orthorhombic LaAsTe(001) with a NaTl-type LiGa(111) overlayer | ML-r²SCAN+rVV10 (remark: this method failed a lab check) | work of separation 1.0 J/m²
1L-SnO contacted by Al(110) | ML-r²SCAN+rVV10 with HSE06 band edges (remark: this method failed a lab check) | φ<sub>Bn</sub> 1.6 eV
Sr<sub>2</sub>ZnN<sub>2</sub> [I4/mmm, No. 139], La replacing Sr (LaSr) | ML-r²SCAN with HSE06 band edges (remark: further charges may be stable) | charge-state transition level (1+/0) referenced to the VBM 1.6 eV
CaGa<sub>2</sub>SnN<sub>4</sub> [P2<sub>1</sub>, No. 4] | ML-r2SCAN meta-GGA | heat of formation -0.5 eV atom⁻¹
amorphous Al65Si30Mg5 oxide | ML-r2SCAN meta-GGA (remark: a learned potential made the glass) | predicted bandgap with tail states 4.3 eV
Ca<sub>2</sub>Ge<sub>3</sub>O<sub>8</sub>(10-1) [C2/m, No. 12], from the bulk band edges | ML-HSE06 hybrid DFT | ionization potential 8.0 eV
CaAg<sub>6</sub>Zn<sub>4</sub>(20-21) [P-6m2, No. 187] | ML-r2SCAN meta-GGA | surface energy 0.9 J/m²
BaLaCuThS<sub>5</sub> [Fmmm, No. 69], S on the Ba site (SBa) | ML-DD-RSH-CAM (remark: further charges may be stable) | charge-state transition level (0/1−) referenced to the VBM 1.2 eV